Estimated by a model fitted to DFT

P-31c Ti3O(10-10) on Fddd RuAl2(001) / estimated r2SCAN+rVV10 (remark: this method failed a lab check: work of separation) / ideal work of separation (W_sep) 3.05 J/m²
I4/mcm Ta2B (101)/Fm-3m ScAs (100) / estimated r2SCAN+rVV10 / ideal work of separation (W_sep) 2.83 J/m²
Cmcm BaPdS2 (110)/R-3 MgPSe3 (0001) / estimated r2SCAN+rVV10 / ideal work of separation (W_sep) 0.34 J/m²
Ce (001)/Y2Si2O7 (111) / estimated r2SCAN+rVV10 (remark: this method failed a lab check: a work of adhesion's change between two substrates) / separation work 1.39 J/m²
Im-3m V(100) on I4/mcm Hf2Si(211) / estimated r2SCAN+rVV10 / ideal work of separation (W_sep) 4.01 J/m²
Fm-3m Cu (111)/I4/mcm Ta2Si (112) / estimated r2SCAN+rVV10 / ideal work of separation (W_sep) 3.68 J/m²
R-3m MoB2(10-14) on Pm-3m YMg(100) / estimated r2SCAN+rVV10 / ideal work of separation (W_sep) 3.06 J/m²
R-3m RbHoS2 (0001)/R-3 CrGeTe3 (0001) / estimated r2SCAN+rVV10 / ideal work of separation (W_sep) 0.24 J/m²
R-3m PtCoO2(0001) on Fd-3m LaRh2(110) / estimated r2SCAN+rVV10 / ideal work of separation (W_sep) 4.84 J/m²
Pm-3m TbHg (100)/Pnma SrNbO3 (010) / estimated r2SCAN+rVV10 / ideal work of separation (W_sep) 2.49 J/m²
Pm-3m PaIr3 (111)/R-3m MgB9N (0001) / estimated r2SCAN+rVV10 (remark: this method failed a lab check: work of separation) / ideal work of separation (W_sep) 5.26 J/m²
Fm-3m Cu (111)/Pm-3m PrHg (110) / estimated r2SCAN+rVV10 / ideal work of separation (W_sep) 2.4 J/m²
Ti (0001)/OsO2 (101) / estimated r2SCAN+rVV10 (remark: this method has passed no lab check, and failed one on pairs that react) / separation work 6.72 J/m²
I4/mmm NbPd3 (112)/R-3 MgPdF6 (01-12) / estimated r2SCAN+rVV10 (remark: this method failed a lab check: work of separation) / ideal work of separation (W_sep) 3.51 J/m²
Pm-3m Ti3InN (111)/Fm-3m CaF2 (111) / estimated r2SCAN+rVV10 (remark: this method failed a lab check: work of separation) / ideal work of separation (W_sep) 0.85 J/m²
P213 RhSi (111)/Fm-3m Au (111) / estimated r2SCAN+rVV10 / ideal work of separation (W_sep) 2.59 J/m²
Pm-3m VTc (110)/P-3m1 SrZn2P2 (0001) / estimated r2SCAN+rVV10 (remark: this method failed a lab check: work of separation) / ideal work of separation (W_sep) 2.33 J/m²
I-42m Cu2ZnGeSe4 (001)/F-43m BeTe (100) / estimated r2SCAN+rVV10 / ideal work of separation (W_sep) 0.97 J/m²
P6/mmm TiB2(10-11) on P63/mmc Co(0001) / estimated r2SCAN+rVV10 / ideal work of separation (W_sep) 4.66 J/m²
P63/mmc Ti2AlN (0001)/Pbcn W2C (111) / estimated r2SCAN+rVV10 / ideal work of separation (W_sep) 4.82 J/m²
Fm-3m GeTe(110) on P-3m1 TiS2(0001) / estimated r2SCAN+rVV10 / ideal work of separation (W_sep) 0.39 J/m²
Fm-3m Cu (100)/R-3m Tl2O (0001) / estimated r2SCAN+rVV10 (remark: this method failed a lab check: work of separation) / ideal work of separation (W_sep) 1.19 J/m²
P63/mmc K3P (0001)/Fm-3m Li2O (111) / estimated r2SCAN+rVV10 / ideal work of separation (W_sep) 0.22 J/m²
P6/mmm TaB2 (0001)/Fm-3m Co (111) / estimated r2SCAN+rVV10 / ideal work of separation (W_sep) 5.6 J/m²
In(101) on V-ended V2AlC(0001) (211 MAX structure) / estimated r2SCAN+rVV10 (remark: this method has passed no lab check, and failed one on pairs that react) / separation work 3.12 J/m²
C2/m CoGe(100) on Pbcm TlF(100) / estimated r2SCAN+rVV10 (remark: this method failed a lab check: work of separation) / ideal work of separation (W_sep) 0.58 J/m²
I4/m Nb4N5 (100)/P4/nmm HfSiS (001) / estimated r2SCAN+rVV10 / ideal work of separation (W_sep) 1.09 J/m²
La (111)/NbB (111) / estimated r2SCAN+rVV10 (remark: this method has passed no lab check, and failed one on pairs that react) / separation work 2.97 J/m²
Pm-3m TiRe (110)/Cmcm NiB (110) / estimated r2SCAN+rVV10 / ideal work of separation (W_sep) 4.67 J/m²
Pnma ZrGe (010)/R3m NiS (11-20) / estimated r2SCAN+rVV10 / ideal work of separation (W_sep) 2.41 J/m²
P4/mmm NbIr (101)/Pnna BiNbO4 (100) / estimated r2SCAN+rVV10 (remark: this method failed a lab check: work of separation) / ideal work of separation (W_sep) 2.49 J/m²
Pm-3m TmTl (110)/I-42d AgInS2 (101) / estimated r2SCAN+rVV10 (remark: this method failed a lab check: work of separation) / ideal work of separation (W_sep) 1.84 J/m²